Mg2SiO4(100)/K2PtBr6(111) [Fm-3m] stack, coincidence cell 2
functional: ML-r2SCAN+rVV10 with HSE06 band edges
valence band offset of Mg2SiO4 with respect to K2PtBr6: -0.04 eV

Ba2In2O5(100)/CuGaO2(01-12) stack
functional: ML-r2SCAN+rVV10 with HSE06 band edges
valence band offset of Ba2In2O5 with respect to CuGaO2: 0.43 eV

FeP2(101)/tetragonal ZrO2(001) stack
functional: ML-r2SCAN+rVV10 with HSE06 band edges
valence band offset of FeP2 with respect to ZrO2: 3.59 eV

CsBr(100)/Ba2PdF6(100) stack
functional: ML-r2SCAN+rVV10 with HSE06 band edges
valence band offset of CsBr with respect to Ba2PdF6: 0.26 eV